Estimates for ideal, clean interfaces

At the surrogate r2SCAN+rVV10 level, the CuAl2-structured Ta2Si(101)/Pd(001) interface (remark: this method has passed no lab check, and failed one on pairs that react) shows a work of separation of 4.56 J/m². At the surrogate r2SCAN+rVV10 level, Cu(100) deposited on TaSe3(001) shows a work of separation of 1.46 J/m². At the surrogate r2SCAN+rVV10 level, P42/mnm Ti2N(110) on P213 PtAl(111) shows a work of separation of 4.91 J/m². According to surrogate r2SCAN+rVV10, P-6m2 TaN(10-10) on Pbam PbZrO3(001) (remark: this method failed a lab check: work of separation) has a work of separation of 1.81 J/m². At the surrogate r2SCAN+rVV10 level, PdSb2(111) deposited on MgPd(110) shows a work of separation of 2.03 J/m². At the surrogate r2SCAN+rVV10 level, TaN(10-11) [P-6m2] deposited on V3B2(110) shows a work of separation of 5.89 J/m². At the surrogate r2SCAN+rVV10 level, GaP(110) deposited on GdGaO3(100) shows a work of separation of 1.59 J/m². At the surrogate r2SCAN+rVV10 level, Pnma Bi2S3(100) on C2/m MgV2O6(001) shows a work of separation of 0.33 J/m². According to surrogate r2SCAN+rVV10, the O-terminated delafossite-structured PtCoO2(0001)/Fe(110) interface (remark: this method has passed no lab check, and failed one on pairs that react) has a work of separation of 4.05 J/m². At the surrogate r2SCAN+rVV10 level, the Ca-terminated orthorhombic perovskite-structured CaSnO3(010)/Ir(111) interface (remark: this method failed a lab check: a work of adhesion's change between two substrates) shows a work of separation of 1.16 J/m². At the surrogate r2SCAN+rVV10 level, V3Ge(100) deposited on Cs2S3(110) (remark: this method failed a lab check: work of separation) shows a work of separation of 1.05 J/m². At the surrogate r2SCAN+rVV10 level, Al(111) deposited on TmTl(111) shows a work of separation of 1.83 J/m². At the surrogate r2SCAN+rVV10 level, Pb(110) deposited on Hf3Si2(100) shows a work of separation of 2.12 J/m². At the surrogate r2SCAN+rVV10 level, Ta5N6(0001) deposited on NaRhO2(0001) (remark: this method failed a lab check: work of separation) shows a work of separation of 0.71 J/m². At the surrogate r2SCAN+rVV10 level, Sb2Te(0001) deposited on NaInS2(10-14) (remark: this method failed a lab check: work of separation) shows a work of separation of 0.31 J/m². According to surrogate r2SCAN+rVV10, Bi2Ru2O7(110) deposited on Y2Ti2O7(110) (remark: this method failed a lab check: work of separation) has a work of separation of 1.93 J/m².